Machine-learning estimates, not calculations

| Compound | Symmetry | System | Functional | Result |
|---|---|---|---|---|
| sinoite (disilicon dinitride oxide) | - | interstitial N adjacent to an Ag-on-Si substitution (N_i–Ag_Si) | surrogate HSE06 | binding energy (positive if they attract) (Ag_Si(0) + N_i(+1) → Ag_Si–N_i(+1)) 2.33 eV |
| monoclinic hafnium oxide | - | Lu-on-Hf substitution adjacent to a Li-on-Hf substitution (LuHf–LiHf) | ML-HSE06 | binding energy (positive if they attract) (Fermi level at mid-gap) -0.5 eV |
| 4H-silicon carbide | P6_3mc | vanadium-on-Si substitution adjacent to an In-on-Si substitution | surrogate HSE06 | binding energy (positive if they attract) (Fermi level at the conduction band's bottom) -0.42 eV |
| alpha-quartz silica | P3_221 | Li interstitial adjacent to a P-on-O substitution (Li_i–P_O) | ML-estimated HSE06 | binding energy (positive if they attract) (P_O(0) + Li_i(+1) → P_O–Li_i(+1)) 0.24 eV |
| Ge (germanium) | - | interstitial Ge adjacent to a Zn substitutional (Ge_i–Zn_Ge) | ML-predicted HSE06 | binding energy (positive if they attract) (between neutral defects) 2.76 eV |
| alpha-alumina | - | P-on-O substitution adjacent to a Nb-on-Al substitution (PO–NbAl) | estimated HSE06 | binding energy (positive if they attract) (Nb_Al(+2) + P_O(+3) → Nb_Al–P_O(+5)) -1.3 eV |
| 2H-molybdenum disulfide | - | P-on-Mo substitution adjacent to a F-on-S substitution (PMo–FS) | surrogate HSE06 | binding energy (positive if they attract) (F_S(+1) + P_Mo(-1) → F_S–P_Mo(0)) 1.1 eV |
| Si (silicon) | - | Li interstitial adjacent to a Se substitutional (Li_i–Se_Si) | surrogate HSE06 | binding energy (positive if they attract) (Fermi level at the valence band's top) -0.77 eV |